Machine-learning estimates, not calculations

Compound & Symmetry & Case & Theory & Result \\
\hline
wurtzite GaN & P63mc, no. 186 & vanadium in an interstitial position complexed with copper substituting for gallium & estimated HSE & association energy (Fermi energy at the conduction band edge, positive = bound) 1.79 eV \\
α-Al2O3 & - & S_O-H_i pair & ML-estimated HSE06 & binding energy (positive if they attract) (S_O(+4) + H_i(+1) → S_O–H_i(+5)) -0.99 eV \\
polar orthorhombic HfO2 & - & hafnium atom at an interstitial site beside an indium atom occupying a hafnium site & surrogate HSE06 & binding energy of the neutral pair 4.68 eV \\
diamond cubic silicon & - & defect pair of a substitutional vanadium atom and a substitutional Bi atom & ML-HSE & binding energy for (Bi_Si-vanadium_Si)⁺ from Bi_Si⁺ + vanadium_Si⁰ (positive means attraction) 0.36 eV \\
monoclinic ZrO2 & - & nearest-neighbor pair of a N_i interstitial and Ti at a Zr site & ML-predicted HSE06 & binding energy when E_F lies at the host's own trapped hole's level 0.98 eV \\
4H-SiC & - & Na_i-O_i complex & estimated HSE06 & energy lowering upon pairing, Na_i(+1) + O_i(-2) → Na_i–O_i(-1) 1.44 eV \\
wurtzite AlN & - & nearest-neighbor pair of a W atom occupying an Al site and substitutional Se on the N sublattice & estimated HSE06 & binding energy of the -2 complex 2.21 eV \\
zinc-blende gallium(III) arsenide & - & defect pair of vanadium at an interstitial site and an arsenic antisite on the gallium site & estimated HSE06 & binding energy (positive if they attract) (between neutral defects) 1 eV \\
HfZrO4 & Pc & Fe in place of one Zr atom next to La replacing a Zr atom, an ordered alloy & ML-HSE06 & binding energy, neutral complex from neutral partners 0.65 eV \\
β-Ga2O3 & - & nearest-neighbour configuration of the Fe interstitial and Be occupying one Ga site & ML-predicted HSE06 & binding energy when E_F lies at mid-gap 1.63 eV \\
quartz-type GeO2 & - & substitutional Li on the Ge site immediately neighbouring substitutional P on the O site & estimated HSE06 & pair binding energy at total charge -2 3.01 eV \\
β-Si3N4 & P63/m & I on N's site next to interstitial O & ML-predicted HSE06 & binding energy when E_F lies at mid-gap 3.51 eV \\
C & Fd-3m & Sc on C's site next to interstitial F & estimated HSE06 & binding energy (positive if they attract) (Sc_C(+1) + F_i(-1) + h⁺ → Sc_C–F_i(+1)) 3.3 eV \\
α-quartz SiO2 & - & nearest-neighbor pair of a Li interstitial and Nb replacing a Si atom & ML-HSE06 & binding energy (positive if they attract) (Nb_Si(-1) + Li_i(-1) → Nb_Si–Li_i(-2)) 0.49 eV \\
rhombohedral LaAlO3 & - & substitutional Si on the Al site and an extra Cl atom between lattice sites side by side & surrogate HSE06 & binding energy in the neutral charge state 2.49 eV \\
2H-MoS2 & P63/mmc & first-neighbour pair formed by a vacant Mo site and a single Ni atom replacing Mo & ML-estimated HSE06 & binding energy of the neutral pair 1.01 eV \\
BN & F-43m & complex of substitutional sulfur on the nitrogen sublattice and interstitial sodium & surrogate HSE06 & pair binding energy (S_N(+1) + Na_i(0) + e⁻ → S_N–Na_i(0)) 0.72 eV \\
ceria (CeO2) & - & Ge on Ce's site next to interstitial F & estimated HSE06 & equilibrium binding energy at mid-gap 0.57 eV \\